Learned estimates of DFT results for real and hypothetical materials:

At the ML-r²SCAN+rVV10 level, melt-quenched amorphous Ga0.48Hf0.44Mg0.08O1.68 (remark: a learned potential made the glass) shows a Young's modulus of 128 GPa.